At the ML-r²SCAN level, HfCu2Zn5 (I4/mmm) shows a formation energy from the elements of -0.14 eV per atom.
At the ML-r²SCAN level, Mn₃CoIr₁₂ (P6₃mc) shows a formation energy from the elements of -0.14 eV per atom.
According to ML-r2SCAN+rVV10 with HSE06 band edges, cubic CsAu (110) grown on orthorhombic P (010) has a valence band discontinuity ΔEv (positive if higher in CsAu) of 0.10 eV.
At the ML-DD-RSH-CAM level, substitutional F on the Se site in ZnAl₂Se₃S (P1) (remark: further charges may be stable) shows a (+/0) defect level above the top of the valence band of 2.85 eV.
At the ML-r2SCAN+rVV10 with HSE06 band edges level, the S self-interstitial in BeCdS₂ (Pmn2₁) (remark: further charges may be stable) shows a (+/0) defect level above the top of the valence band of 0.58 eV.
According to ML-r²SCAN, Zn in the Mo matrix (T = 850 K) has an intergranular segregation free energy of -0.54 eV.
At the ML-r²SCAN level, a (0001)-oriented surface of NaSrIn₆Cu₂C₂ (P6/mmm) shows a work function of 2.98 eV.
According to ML-r²SCAN, Ba2InAlO5 (Imma) has an isotopically pure average lattice thermal conductivity at room temperature (r2SCAN, BTE) of 2.12 W/(m·K).
According to an ML model of a dielectric-dependent hybrid + spin-orbit coupling, the junction between LaAlₓSc₁₋ₓO₃ (x = 0.75) and BaₓCa₁₋ₓSnO₃ (x = 0.5) grown on AgNbO₃(001) (remark: this method failed a lab check) has a valence band discontinuity ΔEv (positive if higher in LaAl₀.₇₅Sc₀.₂₅O₃) of 0.79 eV.
At the ML-r²SCAN level, a neutral vacancy on the B sublattice in Hf₁₅Sc₂B₈ (Cmc2₁) (B-rich regime) shows an E_f of 2.41 eV.
At the ML-r²SCAN level, a Cr₃Ga/Si (001) Schottky contact shows an interface energy per unit area of 1.35 J/m2.
According to ML-r²SCAN, a neutral vacancy on the Pt sublattice in LaPtAs (P6₃/mmc) (Pt-rich regime) has an E_f of 1.25 eV.
According to ML-r2SCAN+rVV10, the single-layer PtTe₂/Cr (110) interface has an unrelaxed work of separation W_sep of 2.00 J/m2.
According to ML-r2SCAN+rVV10, full-Heusler Co₂FeSi (110) on cubic Ag₂MoO₄ (110) (remark: this method failed a lab check) has a work of separation of 1.82 J/m2.
According to ML-HSE, PmP₂O₆Br (P2₁) (remark: 4f levels left out) has a predicted bandgap energy of 6.11 eV.
At the ML-HSE level, Rb₃In₂I₉ (P6₃/mmc) shows a predicted bandgap energy of 2.19 eV.